Estimates, from a fitted model

For each compound: ML-estimated room-temperature thermal conductivity [W/(m K)]; ML-estimated volume per atom [Å^3]; ML-estimated melting temperature T_m [kelvin]; ML-estimated Debye temperature [K]
Cu0.45Ag0.5In0.94Ga0.06Te2 | 1.57, 31, 1000, 176
Ba5Al2Os2O12 | 2.22, 14.4, 1800, 350
BiSe2RuO | 1.65, 19.5, 1100, 205
Ga2GeO5 | 6.3, 11.8, 1700, 524
HgGaO2 | 4.63, 13.7, 1200, 266
AgCsI2 | 0.262, 41, 700, 98.9
NbNiSb | 7.7, 17.7, 1600, 298
CsSnPS4 (No. 62) | 0.72, 28, 860, 176
TlH | 19.9, 19.1, 380, 107
TaTeF9 | 0.80, 15.7, 460, 190
CdB4S7 | 3.82, 16.4, 1100, 405
Ga2Si2O7 | 7.9, 10.9, 1700, 613
AgBSe2 | 1.03, 19.1, 930, 213
Zr3Nb2Ga4 | 10.7, 18.3, 1900, 374
Ca1.004Mg0.982Fe0.011Mn0.0026Sr0.0004C2O6 | 5.7, 10.6, 1300, 580
PtSiSn | 24.7, 18.7, 1200, 243
Co3Pd | 91, 12.1, 1600, 397
Ba0.1Eu0.9 | 1.03, 48, 1100, 118
BaZn1.92Mn0.08As2 | 1.65, 23, 1500, 256
Rb0.11K0.89Br | 2.11, 37, 940, 163
Fm-3m AgBiO2 | 1.61, 17.3, 1200, 193
Co2Se | 3.84, 13.7, 1200, 291
lutetium iron garnet (Lu3Fe5O12) | 5.9, 11.6, 1900, 490
La3Sb24P2Pd2Ru8 | 1.87, 23, 1400, 269